These notes report only estimates from a machine-learned model of what the named methods would give, not calculations or measurements. Some random noise has been added.

Question: For Co on Ge's site next to interstitial Cr in alpha-quartz GeO2 (P3121), what is the binding energy (isolated defects minus complex) for neutral pair from neutral constituents in surrogate hybrid DFT (HSE06)? Answer: 5.9 eV.
The value we adopt for the surrogate hybrid DFT (HSE06) defect binding energy (pair and separate parts all uncharged, positive means bound) of one H atom in place of a host S atom in the first coordination shell of the Si_Mo substitutional defect in monolayer MoS2 is about 1.5 eV.
The surrogate hybrid DFT (HSE06) prediction for the pair binding energy for neutral defects (positive if bound) of the Se_As–P_Al complex in zinc-blende aluminium arsenide (F4̄3m, cubic) is 0.56 eV.
The surrogate hybrid DFT (HSE06) result for the binding energy for neutral pair from neutral constituents (positive means attraction) of a pair made of C replacing N and Bi replacing Si in β-silicon nitride is 4.6 eV.
Result for a pair made of a silver dopant on a gallium site and a gold dopant on a gallium site in alpha-gallium(III) nitride, surrogate hybrid DFT (HSE06) level, binding energy Eb for neutral defects (energy released on pairing): 1.05 eV.
Using surrogate hybrid DFT (HSE06), we find that the binding energy of the complex (neutral defects, positive if bound) for a defect pair of a Zn vacancy and interstitial H in ZnTe is 3.14 eV.
Question: For interstitial Cu next to interstitial H in BN (F-43m), what is the E_bind (neutral defects, positive = bound) in surrogate hybrid DFT (HSE06)? Answer: 2.8 eV.
When the complex formed by Cl on the O site and a N-site vacancy in sinoite (disilicon dinitride oxide) is treated with surrogate hybrid DFT (HSE06), the pairing energy for neutral pair from neutral constituents (energy released on pairing) is 3.6 eV.
In this work, the complex binding energy (neutral defects, energy released on pairing) for the P_O-Ag_Ti complex in rutile TiO2 at the surrogate hybrid DFT (HSE06) level is about 4.4 eV.
As for interstitial B next to interstitial Ta in ceria (CeO2) (Fm-3m), the E_bind for neutral pair from neutral constituents (positive means attraction) with surrogate hybrid DFT (HSE06) comes out at -1.0 eV.
Checked the surrogate hybrid DFT (HSE06) binding energy of the complex (neutral defects, isolated defects minus complex) for C on Ce's site next to H on O's site in ceria (CeO2) (Fm-3m) and got about 3.7 eV.
